Mg₀.₉₇₅B₀.₁₀₁Fe₀.₀₀₁Si₀.₉₂₂O₂.₉₇₄'s room-temperature ML-estimated compression modulus is 119 GPa.